Estimated by a model fitted to DFT

compound	method	ideal work of separation [J/m2]
fcc Au(111)/cubic LaZn(100)	estimated r2SCAN+rVV10	2.9